ZnO0.99S0.01 is characterized by a room-temperature ML-estimated thermal conductivity of 28 W/mK.